Estimated by a model fitted to DFT

crystal & theory & remark & work of separation [J/m²] \\
\hline
film of tetragonal Hf3Ge2(100) on tetragonal AgInSe2(110) & surrogate r²SCAN+rVV10 & this method failed a lab check: work of separation & 2.3 \\
P63/mmc Lu(10-11) on Pn-3m SiC2N4(100) & surrogate r²SCAN+rVV10 & this method failed a lab check: work of separation & 2.7 \\
film of hexagonal NiAs(10-10) on orthorhombic BaCeO3(001) & surrogate r²SCAN+rVV10 & this method failed a lab check: work of separation & 0.9 \\
P42/mnm MgF2(100) on P-4m2 Si3Ge(112) [diamond structure (110)] & surrogate r²SCAN+rVV10 & - & 0.6 \\
film of rhombohedral NdAlO3(11-20) on monoclinic Sr2B2O5(001) & surrogate r²SCAN+rVV10 & - & 1.4 \\
film of monoclinic LaNbO4(22-1) on orthorhombic Ag3AsS4(010) & surrogate r²SCAN+rVV10 & - & 0.7 \\
film of tetragonal MoSi2(101) on α-MoGe2(001) & surrogate r²SCAN+rVV10 & - & 3.3 \\
film of tetragonal ZnGeP2(100) on hexagonal MgTe(11-20) & surrogate r²SCAN+rVV10 & - & 0.8 \\
film of tetragonal CuAl2(110) on cubic BAs(110) & surrogate r²SCAN+rVV10 & this method failed a lab check: work of separation & 1.5 \\
CuPd(110) on NbSi2(11−21) (C40 structure) & surrogate r²SCAN+rVV10 & this method has passed no lab check, and failed one on pairs that react & 3.7 \\
Sb(0001) on LaInO3(001) & surrogate r²SCAN+rVV10 & this method failed a lab check: a work of adhesion's change between two substrates & 0.5 \\
film of orthorhombic SiSe2(110) on tetragonal Ba2ZrO4(001) & surrogate r²SCAN+rVV10 & - & 0.3 \\